{"formula": "orthorhombic potassium tetraselenoantimonate (K₃SbSe₄)", "sg": "Pbam, no. 55", "case": "(130) surface plane, from the bulk band edges", "xc": "ML-r2SCAN+rVV10", "ionization potential [eV]": 4.6}
{"formula": "Y2Pd3GaGe4", "sg": "P-4m2", "xc": "ML-r2SCAN", "shear modulus [GPa]": 28}